# Surrogate-model predictions (not first-principles results)

Task: estimate the ML-r²SCAN result for LiBa3NbO6 (No. 167).
Answer: energy of formation -3.0 eV/atom

Q: What does an ML model of a dielectric-dependent hybrid + spin-orbit coupling give for the Ca0.5Pb0.5TiO3/KTa0.75Nb0.25O3 heterojunction, strained to PbTiO3 (001) (remark: this method failed a lab check)?
A: The hole barrier from the first layer into the second is 1.4 eV.